Machine-learning estimates, not calculations

## cubic Y2O3 (space group Ia-3), Hf on Y's site next to K on Y's site
ML-HSE06 hybrid DFT results
remark: shallow levels aren't counted
transition level above valence band (+1/-1): 0.98 eV

## hexagonal La2O3 (space group P-3m1), C on La's site next to interstitial F
ML-predicted HSE06 hybrid DFT results
remark: shallow levels aren't counted
transition level below conduction band (-4/-6): 0.73 eV

## α-Al2O3 (space group R-3c), Mg on Al's site next to interstitial Cr
ML-predicted HSE06 hybrid DFT results
remark: shallow levels aren't counted
transition level above valence band (-1/-2): 7.91 eV

## aluminum arsenide (AlAs), diffusion of interstitial S, neutral
ML-predicted HSE06 hybrid DFT results
migration barrier: 1.15 eV

## beta-silicon nitride, Mg–Sc complex (Mg_Si–Sc_Si)
ML-HSE06 hybrid DFT results
remark: shallow levels aren't counted
transition level above valence band (-2/-3): 2.44 eV

## titanium dioxide (TiO₂) (space group I4₁/amd), diffusion of interstitial Cr, anatase, +2 charge state
ML-predicted r2SCAN meta-GGA results
migration barrier: 1.03 eV

## gallium oxide (Ga₂O₃) (space group C2/m), diffusion of interstitial Ni, β-phase, +3 charge state
ML-predicted r2SCAN meta-GGA results
migration barrier: 0.58 eV

## zinc blende SiGe (space group F4̄3m), Co–K complex (Coᵢ–Kᵢ), compositionally ordered alloy
ML-estimated HSE06 hybrid DFT results
remark: shallow levels aren't counted
transition level above valence band (+1/0): 1 eV